Source of all values: a machine-learned model estimating the named method's output, not calculations or measurements. Some random noise has been added.

In the ML-estimated r2SCAN+rVV10 description of a film of CuPd (110) on LaAlO3 (10-14) with H at 9.9 atoms per nm² at the interface (remark: this method failed a lab check: a work of adhesion's change between two substrates), the relaxed work of separation is 1.2 J m-2.
Modelling the N–N complex (N$_\text{i}$–N$_\text{Si}$) in zinc blende Si$_{0.5}$Ge$_{0.5}$ (alloy with ordered site occupancy) with ML-estimated DFT-HSE06, one finds that the binding energy (positive if they attract) (between neutral defects) is 1.4 eV.
Q: What is the ML-estimated DFT-r2SCAN segregation energy (negative when the best interface site is more stable than a site inside the semiconductor) for the Pd interstitial at the plane of contact between NbC and SiGe (110) (remark: an idealized interface)? A: -1.6 eV.
The ML-estimated r2SCAN+rVV10 prediction for the work of adhesion (energy per area to part the interface into relaxed surfaces, leaving the impurity where the energy is lower) of Au (001) on Pd2Si (11-21) with a sheet density of 7.5e14 C atoms per cm² between them (remark: this method has passed no lab check, and failed one on pairs that react) is 1.2 J m-2.
Going by ML-estimated DFT-r2SCAN, the interface segregation energy for N at an interstitial site at the Si (100) face beneath a layer of MgIn (remark: an idealized interface) should be -3.0 eV.
We consider the Ce (111)/PtCoO2 (11-20) boundary decorated with 5.8e14 C atoms per square centimetre (remark: this method has passed no lab check, and failed one on pairs that react), for which the ML-estimated r2SCAN+rVV10 relaxed work of separation is 4.54 J m-2.
In ML-estimated DFT-HSE06, the binding energy (positive if they attract) (between neutral defects) associated with a pair made of a W-for-B substitution and a Re-for-B substitution (W_B–Re_B) in cubic boron monoarsenide (F-43m) is 0.1 eV.
The table lists the ML-estimated DFT-r2SCAN dopant segregation energy (best interface site relative to the semiconductor interior, negative if the interface is preferred) for CoSi on Ge (111) with an interstitial Mn atom at the interface (remark: an idealized interface) as -3.0 eV.
The entry for a defect pair of Y on the Zn site and S on the O site in ZnGaInO₄ (No. 10, modeled as an ordered alloy) records the ML-estimated DFT-HSE06 binding energy Eb for neutral pair from neutral constituents (positive means attraction) as about -0.1 eV.
Question: For a defect pair of Nb incorporated on the B sublattice and Cl incorporated on the N sublattice in c-BN, what is the association energy (neutral defects, energy cost of separating the pair) in ML-estimated DFT-HSE06? Answer: 0.15 eV.
